If I recall correctly, the zinc titanium palladium antimonide ZnTiPd2Sb2 has an ML-estimated shear wave velocity of 2.20 km/sec.